Formula  Symmetry  Case  Theory  Remark  Result
CsHg5Cl11  C2/m  Cs migration by the vacancy mechanism, charge: 1, path: the easiest  ML-HSE06 on a learned potential's paths  -  E_m 1.14 eV
C49 ZrSi2(001)/cubic ZnGa2O4(110)  -  -  ML-r²SCAN+rVV10 with HSE06 band edges  this method failed a lab check  electron Schottky barrier 0.53 eV
cubic BaSnO3(100) covered by tetragonal ZnGeAs2(101)  -  -  ML-r²SCAN+rVV10 with HSE06 band edges  -  band offset VBM(film) − VBM(substrate) 2.34 eV
C7H3Li2NO4  P-1  (111) surface, from the bulk band edges  ML-DFT-r2SCAN  -  ionization potential 6.15 eV
lead cobalt tungstate  C2/m  -  ML-r²SCAN+U and HSE06  -  high-frequency dielectric constant 6.06
lithium orthogermanate  Cmcm  nitrogen on the oxygen site (N_O)  ML-DFT-HSE06  further charges may be stable  charge-state transition level (0/-) referenced to the VBM 3.09 eV
bcc Mo(110)/orthorhombic GeS(001)  -  -  ML-r²SCAN+rVV10 with HSE06 band edges  this method failed a lab check  electron Schottky barrier 1.04 eV
BaSrCaWO6  Cm  -  ML-r²SCAN and r²SCAN+rVV10  -  high-frequency dielectric constant 4.09
tetragonal Nb5Te4(100)/rhombohedral La4Ti3O12(0001)  -  -  ML-r²SCAN+rVV10 with HSE06 band edges  this method failed a lab check  electron Schottky barrier 1.86 eV
glassy In2O3/B2O3-doped SnO2 (8.4 mol% In2O3 and 3.4 mol% B2O3)  -  -  ML-r²SCAN with HSE06's shift  a learned potential made the glass; this method failed a lab check  predicted band gap energy by the Tauc method 2.25 eV
Zn4HfN4  Pnnm  -  ML-DFT-r2SCAN  -  r2SCAN electronic dielectric constant 7.21
Al3ScTe6  P-31c  (11-20) surface  ML-DFT-r2SCAN  -  ionization potential 5.70 eV
ML PtTe2/Au(110)  -  -  ML-r²SCAN+rVV10  -  energy per unit area to separate the interface into unrelaxed slabs 1.11 J m⁻²
I impurity in W at T = 900 K  -  -  ML-DFT-r2SCAN  -  Gibbs energy of GB segregation -2.32 eV
Rh3PtAs2  P21/m  -  ML-r²SCAN+rVV10  -  ΔE_f -0.40 eV atom⁻¹
Na3GaO3  P63/m  -  ML-DFT-r2SCAN  without LO-TO splitting  highest-frequency Γ mode without LO–TO splitting 678 cm⁻¹
Gd5Si3 on an InP(110) substrate  -  -  ML-DFT-r2SCAN  -  interfacial energy γ -1.22 J m⁻²
C4H4CuO6  P21212  -  ML-DD-RSH-CAM with spin-orbit coupling  -  predicted VBM–CBM gap 6.66 eV
Li4Sr3P4  Immm  antisite phosphorus on the lithium sublattice (P_Li)  ML-r²SCAN with HSE06 band edges  further charges may be stable  charge-state transition level (0/-) referenced to the VBM 0.66 eV
Ba2SrTeO6(001) surface  C2/m  from the bulk band edges  ML-DFT-r2SCAN  -  ionization potential 3.22 eV
MgBe7Fe32O40  P21  -  ML-r²SCAN+U  -  ΔE_f -1.75 eV atom⁻¹
Bi2Ni4Ge  P21/m  -  ML-DFT-r2SCAN  -  ΔE_f -0.04 eV atom⁻¹
P63/mmc Ti2AlC(0001) on Fd-3m C(111), fit 4  -  -  ML-r²SCAN+rVV10 with HSE06 band edges  this method failed a lab check  electron Schottky barrier 4.33 eV
amorphous YBO3 on GaN  -  -  ML-r²SCAN with hybrid band edges  a learned potential made the glass; this method failed a lab check  electron injection barrier 2.70 eV
GeS2  I41/acd  Br on S's site  ML-DFT-HSE06  further charges may be stable  charge-state transition level (+/0) referenced to the VBM 2.08 eV
Ag3Bi3SiSe8  R-3m  -  ML-DFT-r2SCAN  without LO-TO splitting  highest-frequency Γ mode without LO–TO splitting 276 cm⁻¹
V2CAs  P63/mmc  C and As on each other's sites, charge: 0  ML-DFT-r2SCAN  -  formation energy of a close antisite pair 3.45 eV
KNa2YGe6O15  Imma  boron on the germanium site (B_Ge)  ML-r²SCAN with HSE06 band edges  further charges may be stable  charge-state transition level (0/-) referenced to the VBM 1.84 eV
CuCeO3  P-62m  -  ML-r²SCAN+U  -  bulk modulus 163 GPa
YOF(0001) (rhombohedral oxyfluoride structure) covered by CoAl(110)  -  -  ML-r²SCAN+rVV10  this method failed a lab check  work of separation (WoS) 0.40 J m⁻²
β-(Al0.375Ga0.625)2O3/β-(Al0.75Ga0.25)2O3 heterostructure on a (001) β-Al1.5In0.25Ga0.25O3 substrate  -  -  an ML model of a dielectric-dependent hybrid + spin-orbit coupling  this method failed a lab check  band offset VBM(first layer) − VBM(second layer) 0.23 eV
glassy ZrO2-ZnO (45 mol% ZnO, balance ZrO2)  -  -  ML-r²SCAN+rVV10  a learned potential made the glass  ρ 5.55 g/cm3